Predictions of a model fitted to DFT for materials that may not exist (not calculations):

Calculations on P6/mmm NbB2(10-11) on P63/mmc MoSe2(0001) with ML-r2SCAN+rVV10 (remark: this method failed a lab check) yield a work of interfacial separation of 0.7 J m-2.

With ML-r2SCAN+rVV10, we obtain for PtSi (100) grown on AlN (11$\bar{2}$0) (remark: this method failed a lab check) a work of interfacial separation of 2.4 J m-2.